Surrogate-model predictions

Task: estimate the estimated r2SCAN result for S migration by the interstitial mechanism in ZnSe (F-43m) (zinc-blende, charge +2).
Answer: long-range migration barrier 0.98 eV

Q: What does ML-HSE06 give for a nearest-neighbor pair of interstitial Zr and Ta on the Zr site in monoclinic ZrO2 (P21/c)?
A: The binding energy (positive if they attract) (Ta_Zr(+1) + Zr_i(+4) → Ta_Zr–Zr_i(+5)) is -0.48 eV.

Task: estimate the surrogate HSE06 result for the first-neighbour pair formed by one N atom in an interstitial position and P at a site normally held by Hf in HfZrO4 (Pc) (an ordered alloy).
Answer: energy gain upon P_Hf(+1) + N_i(-1) → P_Hf–N_i(0) 1.34 eV

Q: What does ML-HSE06 give for interstitial Ti carrying total charge +4 in wurtzite ZnO?
A: The rate-limiting migration barrier is 1.46 eV.

Task: estimate the estimated HSE06 result for the Se_O-Zn_In complex in cubic In2O3.
Answer: complex binding energy, Se_O(+2) + Zn_In(-1) → Se_O–Zn_In(+1) 1.79 eV

Task: estimate the surrogate HSE06 result for the Re_Hf substitutional defect paired with B substituting for Hf at nearest-neighbour distance in monoclinic HfO2.
Answer: binding energy of the complex formed via B_Hf(-2) + Re_Hf(-2) → B_Hf–Re_Hf(-4) -0.08 eV

Task: estimate the ML-HSE06 result for a single N interstitial and Ca on the Ge sublattice side by side in rutile GeO2 (P42/mnm).
Answer: neutral binding energy 3.14 eV

Task: estimate the ML-estimated HSE06 result for a Zn_Ga substitution beside Cu replacing an In atom in CuAu-I ordered InGaAs2 (P-4m2) (an ordered alloy).
Answer: binding energy with the Fermi level at mid-gap -0.21 eV